beryllium diphosphide (BeP₂) (P-3m1) | ML-r²SCAN+D4 | estimated band gap 0.00 eV
Al₂O₃–crystalline TaC interface, with 2 O/nm² at the interface | ML-DFT (r2SCAN) (remark: a learned potential made the glass) | unrelaxed work of separation 3.17 J/m²
(01-11)-oriented BiCu₂AsS₄ surface (P3m1) | ML-r²SCAN+D4 | surface energy 0.38 J/m²
Bi₀.₅La₀.₅ScO₃–BaTiO₃ heterointerface grown on KTaO₃(001) | an ML model of a dielectric-dependent hybrid + SOC (remark: this method failed a lab check) | hole barrier from the first layer into the second 0.72 eV
Ca₂AsPF₁₄ (P2₁/c) | ML-hybrid DFT (HSE06) | estimated band gap 7.67 eV
(1 0 0)-oriented ThMo₂Cu₂P surface (P4/mmm) | ML-DFT (r2SCAN) | surface energy 2.00 J/m²
MgInO2 (Cmmm), (111) surface, from the bulk band edges | ML-hybrid DFT (HSE06) | ionization energy 4.81 eV
(1 1 1)-oriented TaCuGe surface (P4/nmm) | ML-DFT (r2SCAN) | adsorption energy of S by r2SCAN -2.21 eV
Co₂O (Pnnm) | ML-DFT (r2SCAN) | plasma frequency 2.01 eV
Al₀.₆₇Ti₀.₂₆Zr₀.₀₇O₁.₆₆₅ glass | ML-DFT (r2SCAN) (remark: a learned potential made the glass) | static dielectric constant 13.8
ZrO₂–LuZr interface, with 4.5 O/nm² at the interface | ML-DFT (r2SCAN) (remark: a learned potential made the glass) | unrelaxed work of separation 4.46 J/m²
P₀.₄₉Zr₀.₂₄La₀.₂₂Ti₀.₀₅O₂.₁₃₅ glass | ML-r²SCAN with HSE06's shift (remark: a learned potential made the glass; this method failed a lab check) | estimated Tauc gap 5.05 eV
gallium arsenide (GaAs) (F-43m), oxygen atom occupying an arsenic lattice site | ML-DD-RSH-CAM (remark: further charges may be stable) | transition level above valence band (+1/0) 0.83 eV
CaBrF₃ (P-6m2) | ML-PBE0 (remark: without LO-TO splitting) | highest zone-center phonon 471 cm⁻¹
(1 0 1)-oriented Ba₂TeF₂ surface (I4/mmm), from the bulk band edges | ML-r²SCAN+rVV10 | ionization energy 3.63 eV
Fe(110)/C(111) (diamond type) | ML-r²SCAN+rVV10 with HSE06 band edges | electron barrier 3.90 eV